Mo(110) on BaSO4(100) (baryte structure) / ML-r2SCAN+rVV10 (remark: this method failed a lab check) / W$_{sep}$ 0.73 J m-2
Si-ended Mo$_{3}$Si(110)–Pb(111) interface / ML-r2SCAN+rVV10 (remark: this method failed a lab check) / W$_{sep}$ 1.42 J m-2
Pb(001) on BaO-ended BaZrO3(001) (cubic perovskite structure) / ML-r2SCAN+rVV10 (remark: this method failed a lab check) / W$_{sep}$ 0.44 J m-2
NbC(110)–Pt(001) interface / ML-r2SCAN+rVV10 (remark: this method failed a lab check) / W$_{sep}$ 4.71 J m-2